Learned estimates of DFT results for materials that may not exist

Compound, Space group, Method, Spin-splitting parameter α of the valence band [eV Å]
CsHg2Cl5, Immm, ML-r2SCAN + spin-orbit coupling, 0.0000
NH4LuP2O7, P21/c, ML-r2SCAN + spin-orbit coupling, 0.0000
Mg6Pa3Co2Bi5O24, R3, ML-r2SCAN + spin-orbit coupling, 0.1533
BaYAuSeS2, "Pm, #6", ML-r2SCAN + spin-orbit coupling, 0.1789